Wherever a method is named below, the value is a machine-learned estimate of what it would give, not a calculation or measurement. Some random noise has been added.

Using ML-DFT (r2SCAN), we find that the dopant segregation energy (positive if the dopant prefers the semiconductor interior to every interface site) for a substitutional P atom in the interfacial region of Hf2Ga3 (relaxed from COD 1522706)/Si(110) (remark: an idealized interface) is -1.5 eV.
The segregation energy (final minus initial energy as the dopant leaves the semiconductor interior for the best interface site) obtained with ML-DFT (r2SCAN) for an interstitial Ti atom in the interfacial region of Tl (hcp)/Si(100) (remark: an idealized interface) is -0.98 eV.
This section concerns Se on a host lattice site at the interface that Ge(110) forms with ZrPt3 (remark: an idealized interface), whose segregation energy (minimum dopant energy over interface sites minus its energy within the semiconductor) in ML-DFT (r2SCAN) is about -2.2 eV.
With the ML-DFT (r2SCAN) functional, the dopant segregation energy for the MoIr/SiGe(100) heterointerface hosting an interstitial Ag atom (remark: an idealized interface) works out to -2.5 eV.
The dopant segregation energy (best interface site relative to the semiconductor interior, negative if the interface is preferred) that ML-DFT (r2SCAN) assigns to Pd at an interstitial site at the interface that Si(100) forms with a-CaO (remark: an idealized interface; a learned potential made the glass) is -0.3 eV.
As for Ni at an interstitial site at the interface that SiGe3(001) forms with a-ZrO1.71N0.19 (remark: an idealized interface; a learned potential made the glass), the segregation energy (dopant energy at the best interface site minus that inside the semiconductor) with ML-DFT (r2SCAN) comes out at -0.8 eV.
For reference, the ML-DFT (r2SCAN) segregation energy (energy change on moving the dopant from inside the semiconductor to its most stable interface site) for one Nb atom in an interstitial position at the junction of Zr3In (relaxed from COD 1539279) and Si(100) (remark: an idealized interface) is -2.33 eV.
ML-DFT (r2SCAN) puts the segregation energy (energy change on moving the dopant from inside the semiconductor to its most stable interface site) for the Fe_i defect sitting between the IrGe film and the Si(111) surface (remark: an idealized interface) at -1.1 eV.
With ML-DFT (r2SCAN), the interface segregation energy (lowest-energy interface site minus semiconductor bulk site) for the YAs/Si(100) heterointerface hosting the Ti_i defect (remark: an idealized interface) is about -0.6 eV.
The value we adopt for the ML-DFT (r2SCAN) segregation energy (negative when the best interface site is more stable than a site inside the semiconductor) of the Mg (hcp)/Si(100) interface with a single As atom replacing Si (remark: an idealized interface) is -0.2 eV.
The ML-DFT (r2SCAN) functional places the interfacial segregation energy for the B_i defect at the interface of SiGe(110) with an overlayer of W (bcc) (remark: an idealized interface) at about -3.04 eV.
At the ML-DFT (r2SCAN) level, the minimum segregation energy (interface minus semiconductor interior, at the most favourable site) for Fe at an interstitial site where GdSi meets SiGe(100) (remark: an idealized interface) is about -3.5 eV.
Note that the ML-DFT (r2SCAN) energy of segregation (dopant at the optimal interface site minus dopant in the semiconductor) for interstitial Sc at an interface site in the VGe2 (CrSi2 type)/Si(100) stack (remark: an idealized interface) is -3.1 eV.
The ML-DFT (r2SCAN) data give the best-site segregation energy for the Co_i defect at the interface that Si(111) forms with K (remark: an idealized interface) as -1.11 eV.
Estimated energy of segregation (dopant at the optimal interface site minus dopant in the semiconductor) for Mg substituting for Ge at the plane of contact between Ru2Si (Co2Si type) and Ge(110) (remark: an idealized interface) (ML-DFT (r2SCAN)): about -1.46 eV.
The interfacial dopant segregation energy that ML-DFT (r2SCAN) assigns to one Te atom in place of a host Ge atom placed at the VSi2-on-Ge(110) interface (remark: an idealized interface) is -2.3 eV.
Within the ML-DFT (r2SCAN) approximation, the solute segregation energy (energy with the dopant at its preferred interface site less that with it in the semiconductor) for an interface between a-Al2Mg2O5 and Si(100) containing a substitutional Be atom (remark: an idealized interface; a learned potential made the glass) takes the value -1.1 eV.
